At the ML-r²SCAN+rVV10 level, RbLaMg$_3$Sb$_{10}$ (Pm) shows an ε$_2$ at 1.25 eV excluding the intraband (Drude) term of 19.4.

At the ML-r²SCAN level, Ir$_{12}$Al$_3$Bi (P4/mmm) shows an ε$_2$ at 1.25 eV excluding the intraband (Drude) term of 38.4.

At the ML-r²SCAN level, CaLa$_2$Ga$_4$ (I4/mmm) shows an ε$_2$ at 1.25 eV excluding the intraband (Drude) term of 22.8.

According to ML-r²SCAN, FeCoCuGa (F-43m) has an ε$_2$ at 1.25 eV excluding the intraband (Drude) term of 16.0.

At the ML-r²SCAN level, V$_2$Nb$_6$Al (C2/m) shows an ε$_2$ at 1.25 eV excluding the intraband (Drude) term of 47.0.

According to ML-r²SCAN, Ag14PSi (Amm2) has an ε$_2$ at 1.25 eV excluding the intraband (Drude) term of 36.5.

According to ML-r²SCAN, Hf$_4$SnSiC$_2$ (P$\bar{6}$m2) has an ε$_2$ at 1.25 eV excluding the intraband (Drude) term of 21.8.

At the ML-r²SCAN level, CaAg$_6$Zn$_2$ (P4/mmm) shows an ε$_2$ at 1.25 eV excluding the intraband (Drude) term of 24.4.

According to ML-r²SCAN, La3Pt2Cu2Ge4 (Immm) has an ε$_2$ at 1.25 eV excluding the intraband (Drude) term of 18.9.

According to ML-r²SCAN, BaSr$_2$Ni (Cmcm) has an ε$_2$ at 1.25 eV excluding the intraband (Drude) term of 22.6.

According to ML-r²SCAN, Hf$_4$Zr$_8$Fe$_3$Sn$_6$ (I4/mcm) has an ε$_2$ at 1.25 eV excluding the intraband (Drude) term of 26.4.

According to ML-r²SCAN+rVV10, Y$_2$ThGeAs$_2$ (Pbam) has an ε$_2$ at 1.25 eV excluding the intraband (Drude) term of 12.5.

According to ML-r²SCAN, Ba$_2$InCu$_2$Ge$_2$Au (P4mm) has an ε$_2$ at 1.25 eV excluding the intraband (Drude) term of 17.5.

At the ML-r²SCAN level, Y$_2$Cu$_3$ZnGa$_4$ (P$\bar{4}$m2) shows an ε$_2$ at 1.25 eV excluding the intraband (Drude) term of 18.8.

At the ML-r²SCAN level, Sr2YRh4Sb3 (P-4m2) shows an ε$_2$ at 1.25 eV excluding the intraband (Drude) term of 19.1.

According to ML-r²SCAN, Ta$_6$CrIr (I4/mmm) has an ε$_2$ at 1.25 eV excluding the intraband (Drude) term of 36.6.

According to ML-r²SCAN, Rh3SiS (Cmcm) has an ε$_2$ at 1.25 eV excluding the intraband (Drude) term of 25.6.

According to ML-r²SCAN+rVV10, Si$_5$AsTe$_4$ (I4/mmm) has an ε$_2$ at 1.25 eV excluding the intraband (Drude) term of 56.3.

According to ML-r²SCAN, Hf$_3$Ti$_3$CoAs$_2$ (P$\bar{6}$2m) has an ε$_2$ at 1.25 eV excluding the intraband (Drude) term of 31.8.

According to ML-r²SCAN, Ru$_2$AuAl$_3$ (P4/mmm) has an ε$_2$ at 1.25 eV excluding the intraband (Drude) term of 15.1.

According to ML-r²SCAN, Hf15Co5Ru6Pt4 (R-3c) has an ε$_2$ at 1.25 eV excluding the intraband (Drude) term of 28.7.

At the ML-r²SCAN level, Sr2Pd3BiRh4 (P-4m2) shows an ε$_2$ at 1.25 eV excluding the intraband (Drude) term of 33.5.

At the ML-r²SCAN level, Y2Zr2Zn3Re2W3 (P-3m1) shows an ε$_2$ at 1.25 eV excluding the intraband (Drude) term of 32.8.

According to ML-r²SCAN, Er3Pd2Si4 (C2/m) has an ε$_2$ at 1.25 eV excluding the intraband (Drude) term of 24.2.